Task: estimate the ML-r2SCAN+rVV10 with HSE06 band edges result for a H interstitial (Hᵢ) in tetragonal ordered Hg₀.₂₅Zn₀.₇₅Te (space group I-42m, no. 121) (optimal growth conditions for forming the defect) (remark: further charges may be stable).
Answer: ΔHf (EF = E_VBM + Eg/2) 2.01 eV

Q: What does ML-r2SCAN give for MgPt3O7 (space group Cc)?
A: The modulus of rigidity (G) is 55 GPa.

Task: estimate the ML-r2SCAN result for tetragonal La₂Ni₃PtSi₄ (space group P-4m2, no. 115).
Answer: modulus of rigidity (G) 68 GPa

Q: What does ML-r2SCAN+rVV10 give for orthorhombic ordered Ga₀.₂Al₀.₈Sb (space group Imm2, no. 44)?
A: The average LTC at 300 K excluding isotope scattering, from r2SCAN Boltzmann transport calculations is 39 W m-1 K-1.

Q: What does ML-r2SCAN give for a MoN contact to Cd₂SeTe(110)?
A: The interfacial energy σ is -2.10 J m⁻².

Q: What does ML-r2SCAN+rVV10 give for melt-quenched amorphous Si₃₅.₅Al₆.₈O₁₁N₄₆.₈ (remark: a learned potential made the glass)?
A: The elastic modulus is 227 GPa.

Task: estimate the ML-DD-RSH-CAM result for O vacancy in NaTlO (space group I4/mmm) (remark: further charges may be stable).
Answer: (+/0) donor level above the valence band 1.54 eV

Q: What does ML-HSE06 give for a Co atom occupying a Si lattice site (CoSi) in monoclinic silicon disulfide (SiS₂) (space group P2₁/c, no. 14) (remark: further charges may be stable)?
A: The (0/−) acceptor level above the valence band is 1.07 eV.

Q: What does ML-r2SCAN give for the Pt(Zr) alloy at 600 K?
A: The free energy of grain boundary segregation is -0.18 eV.

Task: estimate the ML model of a learned potential result for melt-quenched amorphous gallium-germanium-silicon-selenium (9 at.% Ga, 19 at.% Ge, 7 at.% Si and 65 at.% Se).
Answer: volumetric mass density 3.98 g cm⁻³

Q: What does ML-r2SCAN give for the (131) face of monoclinic Nd₆GaSe₅ (space group C2/m, no. 12)?
A: The work function φ is 2.79 eV.

Task: estimate the ML-r2SCAN+rVV10 with HSE06 band edges result for MgO(100) [Fm-3m] contacted by Zr₃O(0001) [R-3c] (remark: this method failed a lab check).
Answer: Schottky barrier height for electrons 2.13 eV

Task: estimate the ML-r2SCAN with HSE06 band edges result for a Eu atom occupying a Sr lattice site (EuSr) in monoclinic strontium gallate (SrGa₂O₄) (space group P2₁/c, no. 14) (optimal growth conditions for forming the defect) (remark: further charges may be stable).
Answer: ΔHf (EF = E_VBM + Eg/2) -0.20 eV

Task: estimate the ML-r2SCAN on a learned potential's paths result for Te diffusion via vacancies in beta-lead tellurite (ion charge: 2, path: the easiest).
Answer: diffusion energy barrier 1.22 eV

Q: What does ML-r2SCAN give for Ba2Sr3In4 (space group P-3m1)?
A: The bulk modulus is 24.0 GPa.

Q: What does ML-r2SCAN give for the neutral As vacancy (VAs) in cubic TaNiAs (space group F-43m, no. 216) (in the arsenic-rich limit)?
A: The formation enthalpy is 2.88 eV.